- ScAlH12Ir2 (R3m): ML-r2SCAN meta-GGA hole mass 1.2 m_e
- CoAsO2At (P21/m): ML-r2SCAN meta-GGA hole mass 0.8 m_e
- K2CaThF8 (I-4m2): ML-r2SCAN meta-GGA hole mass 8 m_e
- YAlCr2S6 (R3): ML-r2SCAN meta-GGA hole mass 1.9 m_e
- Mn2AlCr3O8 (I4mm): ML-r2SCAN meta-GGA hole mass 5 m_e
- Ag3Bi3ZrSe8 (R-3m): ML-r2SCAN+rVV10 hole mass 0.25 m_e
- KHgF3 (Pnma): ML-r2SCAN meta-GGA hole mass 1.6 m_e
- BaSeO4 (P21/c): ML-r2SCAN meta-GGA hole mass 9 m_e
- Na5Y5Cd10Te10Se6S4 (Cc): ML-r2SCAN+rVV10 hole mass 0.8 m_e
- AcSbON2 (P4mm): ML-r2SCAN meta-GGA hole mass 1.0 m_e
- Ga2Te18As3Cl8F9 (P-1): ML-r2SCAN+rVV10 hole mass 1.5 m_e
- Sr2Nb6OF16 (C2/c): ML-r2SCAN meta-GGA hole mass 8 m_e